Formula & Symmetry & Case & Method & Work function [eV] \\
\hline
Ce4Pd3Sb8 & P-4m2 & (001) surface & ML-r2SCAN & 4.55 \\
Pd$_{2}$Mg$_{3}$ & C2/m & (111) surface plane & ML-r2SCAN & 3.76 \\
Sc$_{3}$HgO & Pm-3m & (211) surface plane & ML-r2SCAN+rVV10 & 3.32 \\
Mg$_{2}$PtSn$_{2}$ & I4$_{1}$/amd & (101) surface plane & ML-r2SCAN & 3.87 \\